| Crystal | Theory | Remark | Density [g/cm³] |
|---|---|---|---|
| amorphous Zr0.11As0.07Sb0.38S0.44 | ML-r2SCAN+rVV10 | a learned potential made the glass | 4.5 |
| amorphous Al55Zr33Ti12 oxynitride with 50% N | ML-r2SCAN+rVV10 | a learned potential made the glass | 4.2 |
| amorphous Hf0.51Zr0.35La0.14O1.93 | ML-r2SCAN+rVV10 | a learned potential made the glass | 7.6 |
| amorphous Hf41La31Al28 oxide | ML-r2SCAN+rVV10 | a learned potential made the glass | 6.9 |
| amorphous In0.53Hf0.27Ga0.2O1.635 | ML-r2SCAN+rVV10 | a learned potential made the glass | 7.3 |
| amorphous SiYBOxNy (Si:Y:B = 77:19:4, O:N = 41:59) | ML-r2SCAN+rVV10 | a learned potential made the glass | 3.3 |
| amorphous Al36Te64 | ML-r2SCAN+rVV10 | a learned potential made the glass | 4.7 |
| amorphous Al0.71Nb0.23Ga0.06O1.73 | ML-r2SCAN+rVV10 | a learned potential made the glass | 3.8 |
| amorphous Ni51Ta30Hf19 oxide | ML-r2SCAN+rVV10 | a learned potential made the glass | 7.7 |
| amorphous Ti0.69Ta0.31O2.155 | ML-r2SCAN+rVV10 | a learned potential made the glass | 5.4 |
| amorphous Mo0.71W0.29 | ML-DFT-r2SCAN | a learned potential made the glass | 12.5 |
| amorphous Ta0.91W0.09O2.545 | ML-r2SCAN+rVV10 | a learned potential made the glass | 7.2 |